| formula | space group | system | theory | remark | result |
|---|---|---|---|---|---|
| RhSn on SiGe(110) | - | - | ML-r²SCAN with HSE06 band edges | this method failed a lab check | Schottky barrier to the conduction band 0.77 eV |
| melt-quenched amorphous Lu-Ta-Hf-O (cation ratio Lu:Ta:Hf = 72:14:14) | - | - | ML-r²SCAN+rVV10 | a learned potential made the glass | elastic modulus 124 GPa |
| Ba$_2$ZrS$_4$ (001) (I4/mmm) contacted by GdSb (100) (Fm$\bar{3}$m) | - | - | ML-r²SCAN+rVV10 with HSE06 band edges | this method failed a lab check; 4f levels left out | Schottky barrier to the conduction band -0.42 eV |
| La$_3$GeN | F222 | - | ML-r²SCAN+rVV10 | - | shear modulus 26.4 GPa |
| V4ZnAlN2 | P-6m2 | neutral N vacancy, N-rich | ML-r²SCAN | - | formation energy 3.30 eV |
| C$_{12}$H$_{12}$Cl$_4$N$_2$O$_4$ | C2/c | - | ML-r²SCAN+rVV10 | - | effective hole mass 7.7 m₀ |
| AcGdGeO5 | P21/c | at 300 K | ML-r²SCAN | - | monoisotopic lattice thermal conductivity 2.71 W/(m·K) |
| Bi$_2$Sn$_2$O$_3$Se$_2$ | I$\bar{4}$m2 | - | ML-r²SCAN+rVV10 | - | shear modulus 29.5 GPa |
| Ti host with La solute at T = 600 K | - | - | ML-r²SCAN | - | grain-boundary segregation free energy ΔG$_{seg}$ -0.44 eV |
| Lu$_5$GaS$_9$ | P$\bar{1}$ | S-on-Ga antisite, growth conditions most conducive to defect formation | ML-r²SCAN with HSE06 band edges | further charges may be stable | formation energy with the Fermi level at midgap 1.88 eV |
| ordered Mg$_{0.25}$Cd$_{0.75}$ | I4/mmm | - | ML-r²SCAN | - | ħω_p (r²SCAN) 8.32 eV |
| Hf$_2$Ir$_6$MoAu$_3$(111) surface | Cccm | - | ML-r²SCAN | - | surface energy 2.15 J/m2 |
| potassium orthomolybdate(11$\bar{1}$) surface | C2/m | - | ML-r²SCAN+rVV10 | - | surface energy 0.37 J/m2 |
| Pt$_3$Mg | R3m | - | ML-r²SCAN | - | resistivity ρ at 300 K 16.9 μΩ·cm |
| melt-quenched amorphous zirconium-silicon-phosphorus (50 at.% Zr, 22 at.% Si and 28 at.% P) | - | - | ML-r²SCAN | a learned potential made the glass | ΔE$_f$ -0.91 eV/atom |
| HfCuTi | P$\bar{6}$2m | neutral vacant Cu site, copper-rich environment | ML-r²SCAN | - | formation energy 1.66 eV |